Formula; Symmetry; Method; Mean electron effective mass [m_e]
Cs2LiCoCu2Cl10; P2_1/m; ML-r²SCAN+U+rVV10; 11.7
CsCa2Br5; Immm; ML-r²SCAN+rVV10; 0.72
Ga2WN4; P2_1; ML-r²SCAN+rVV10; 0.97
YIn11As12; Cmc2_1; ML-HSE06 with spin-orbit coupling where it matters, over all directions; 0.060
Fr2AgPuBr6; Fm-3m; ML-r²SCAN+rVV10; 12.8
Sc3LuSe6; Cmc2_1; ML-r²SCAN+rVV10; 1.05
Ca4Ga2Te6Se2S; C2/m; ML-r2SCAN; 0.31
LaBeThN3; P2_1/m; ML-r2SCAN; 0.56
KHCl2; I4/mcm; ML-r²SCAN+rVV10; 0.44
Sc2SnSe4; R-3m; ML-HSE06 with spin-orbit coupling where it matters, over all directions; 0.74
K2Mg3SiP4; I4/m; ML-r²SCAN+rVV10; 0.56
Cu2(PO4)F; C2/c; ML-r2SCAN; 16.9